Task: estimate the ML-r²SCAN result for the (10-10) surface of Hf7Ga3Fe6C2 (space group P-62m).
Answer: E_vac − E_F 4.11 eV